ML-HSE06 hybrid DFT predicts that an Al-on-Sn substitution in CdCu2S2SnTe2 (#5) (remark: further charges may be stable) has a trap level E_t − E_v (-/0) of 0.0 eV.
ML-r2SCAN with HSE06 band edges predicts that Li on Sr's site in Sr6YRh(BO3)6 (R-3) (remark: further charges may be stable) has a trap level E_t − E_v (-/0) of 1.5 eV.
ML-HSE06 hybrid DFT gives an O vacancy defect in O5PW (#4) (remark: further charges may be stable) a trap level E_t − E_v (-/0) of 1.9 eV.
ML-r2SCAN with HSE06 band edges predicts that a Mg-on-Ga substitution in Ga5Lu3O12 garnet (remark: further charges may be stable) has a trap level E_t − E_v (-/0) of 1.0 eV.
ML-HSE06 hybrid DFT gives a N-on-O substitution in O6ScY3 (#36) (remark: further charges may be stable) a trap level E_t − E_v (-/0) of 2.0 eV.
ML-r2SCAN with HSE06 band edges gives a N-on-I substitution in I2PtRuTa2 (#122) (remark: further charges may be stable) a trap level E_t − E_v (-/0) of 0.6 eV.
ML-HSE06 hybrid DFT predicts that a Mg-on-Al substitution in ordered In0.2Al0.8Sb (#44) (remark: further charges may be stable) has a trap level E_t − E_v (-/0) of 0.0 eV.
ML-HSE06 hybrid DFT predicts that a vanadium-on-Al substitution in Al4La2O9 (#55) (remark: further charges may be stable) has a trap level E_t − E_v (-/0) of 4.5 eV.